Surrogate-model predictions

Ga(010) on B-ended ScB2(11−21) (aluminium diboride structure) by estimated r²SCAN+rVV10 (remark: this method has passed no lab check, and failed one on pairs that react) → work of separation 2.5 J/m²
AuSn4 (001) covered by thallium (10-10) by estimated r²SCAN+rVV10 → work of separation 1.07 J/m²
thallium bismuth sulfide (10-14) covered by bismuth oxytelluride (103) by estimated r²SCAN+rVV10 → work of separation 0.74 J/m²
Pm-3m LaZn(110) on I4/mmm Ca4P2O(001) by estimated r²SCAN+rVV10 (remark: this method failed a lab check: work of separation) → work of separation 1 J/m²
cesium auride (100) covered by platinum silicide (100) by estimated r²SCAN+rVV10 (remark: this method failed a lab check: work of separation) → work of separation 1.29 J/m²
tetragonal hafnium oxide (100) covered by GST124 (0001) by estimated r²SCAN+rVV10 → work of separation 0.45 J/m²
lead (001)/bismuth oxychloride (001) interface by estimated r²SCAN+rVV10 (remark: this method failed a lab check: a work of adhesion's change between two substrates) → work of separation 0.33 J/m²
zirconium diboride (0001) covered by NdMg2 (111) by estimated r²SCAN+rVV10 → work of separation 3.98 J/m²
lanthanum oxybromide (001) covered by tungsten disilicide (101) by estimated r²SCAN+rVV10 (remark: this method failed a lab check: work of separation) → work of separation 0.24 J/m²
TlErS2 (0001) covered by discandium carbide (01-11) by estimated r²SCAN+rVV10 (remark: this method failed a lab check: work of separation) → work of separation 1.01 J/m²
V2MoO8 (010) covered by Ru2Si (001) by estimated r²SCAN+rVV10 (remark: this method failed a lab check: work of separation) → work of separation 2.34 J/m²
magnesium fluoride (100) covered by iron rhodium (100) by estimated r²SCAN+rVV10 (remark: this method failed a lab check: work of separation) → work of separation 0.79 J/m²
calcium hydride chloride (001) covered by zinc silicon arsenide (100) by estimated r²SCAN+rVV10 → work of separation 0.29 J/m²
platinum manganese (101) covered by titanium trialuminide (101) by estimated r²SCAN+rVV10 → work of separation 3.52 J/m²
dicobalt silicide (001) covered by Mo3Ga (110) by estimated r²SCAN+rVV10 → work of separation 4.91 J/m²
Bi3Se4 (0001) covered by niobium-tin (100) by estimated r²SCAN+rVV10 → work of separation 2.66 J/m²
monoclinic HZO (001) [ferroelectric hafnia (100)] covered by Hf3AlN (021) by estimated r²SCAN+rVV10 (remark: this method failed a lab check: work of separation) → work of separation 2.36 J/m²
thallium indium disulfide (0001) covered by nickel monosilicide (001) by estimated r²SCAN+rVV10 (remark: this method failed a lab check: work of separation) → work of separation 0.58 J/m²
indium(III) selenide (10-10) covered by platinum diselenide (0001) by estimated r²SCAN+rVV10 (remark: this method failed a lab check: work of separation) → work of separation 0.26 J/m²
Fm-3m LaMg3(100) on I-4 ZnGa2Se4(100) by estimated r²SCAN+rVV10 (remark: this method failed a lab check: work of separation) → work of separation 1.7 J/m²
zinc diphosphide (001) covered by Mo5Ge3 (110) by estimated r²SCAN+rVV10 (remark: this method failed a lab check: work of separation) → work of separation 1.93 J/m²
tellurium trioxide (01-12) covered by zinc (10-10) by estimated r²SCAN+rVV10 (remark: this method failed a lab check: work of separation) → work of separation 3.33 J/m²
ditungsten carbide (101) covered by calcium (111) by estimated r²SCAN+rVV10 → work of separation 2.56 J/m²
copper gallium sulfide (110) covered by molybdenum (100) by estimated r²SCAN+rVV10 (remark: this method failed a lab check: work of separation) → work of separation 2.84 J/m²
R-3m PtTe(0001) on I-42d CuBS2(110) by estimated r²SCAN+rVV10 (remark: this method failed a lab check: work of separation) → work of separation 0.41 J/m²
potassium tetrachloroplatinate (001) covered by hafnium carbide (100) by estimated r²SCAN+rVV10 (remark: this method failed a lab check: work of separation) → work of separation 0.27 J/m²
Sr2SnS4 (100) covered by TmMg (110) by estimated r²SCAN+rVV10 (remark: this method failed a lab check: work of separation) → work of separation 1.86 J/m²
I4/mmm In(001) on P63/mmc Cr2AlC(0001) by estimated r²SCAN+rVV10 → work of separation 3.04 J/m²
SrCaGe (001) covered by calcium molybdate (101) by estimated r²SCAN+rVV10 → work of separation 0.88 J/m²
P4/mmm FePd(001) on Pm-3m Pd3Sn(111) by estimated r²SCAN+rVV10 → work of separation 3.44 J/m²
niobium monoboride (001) covered by nickel germanide (011) by estimated r²SCAN+rVV10 → work of separation 3.34 J/m²
YbPd (111) covered by chromium monoboride (111) by estimated r²SCAN+rVV10 → work of separation 2.85 J/m²